Formula, Symmetry, Method, Result
GdBe3N3, #194, ML-r2SCAN shifted to the HSE06 gap, refractive index at 589 nm (across c) 2.5
Ho2SnSc4O10, #14, ML-r2SCAN, vibrational free energy (1000 K) -231 meV/atom
BiCuS3, #129, ML-r2SCAN+rVV10, states at Fermi level 0.46 per eV per atom
FrCs3Mn4I12, #2, ML-r2SCAN+rVV10, distance to the next valence band 0.01 eV